A fitted model's guesses (not calculations).

Crystal & Symmetry & Functional & Conduction-band spin-splitting coefficient α [eV Å] \\
\hline
Rb$_4$Se$_3$SO$_{10}$ & Pc & ML-r²SCAN with spin–orbit coupling & 0.0636 \\
MgCa$_2$SrTe$_4$ & Cmcm & ML-r²SCAN with spin–orbit coupling & 0.0000 \\
AuAc$_4$NaO$_8$ & Cmmm & ML-r²SCAN with spin–orbit coupling & 0.0000 \\
In$_2$BaAs$_2$ & P2$_1$/m & ML-r²SCAN with spin–orbit coupling & 0.0000 \\
Rb2Na2Sr3GaBr13 & P-1 & ML-r²SCAN with spin–orbit coupling & 0.0000 \\
XeF$_7$Sb & I4/m & ML-r²SCAN with spin–orbit coupling & 0.0000 \\
NaPH$_2$Cl$_8$ & C2/m & ML-r²SCAN with spin–orbit coupling & 0.0000 \\
AlNaP$_2$S$_6$ & Pbca & ML-r²SCAN with spin–orbit coupling & 0.0000 \\
Cs2K2HgAs2 & R-3m & ML-r²SCAN with spin–orbit coupling & 0.0000 \\
TaBa$_2$Li$_3$N$_4$ & C2/c & ML-r²SCAN with spin–orbit coupling & 0.0000 \\
K2TeCl6 & P21/c & ML-r²SCAN with spin–orbit coupling & 0.0000 \\
AlV$_3$P$_4$Pb$_4$O$_{20}$ & P3$_1$21 & ML-r²SCAN with spin–orbit coupling & 0.1123 \\